Estimates from a network trained on simulations for real and hypothetical materials.

PuMo₂Ge₂ (#12) by ML-r2SCAN -> ε″ (interband, 0.75 eV) 37
BaSiN₂ (#61), carbon atom occupying a nitrogen lattice site by ML-r2SCAN, against HSE06's band edges -> depth ΔE of the deepest defect level from the closer of Ec and Ev 1.5 eV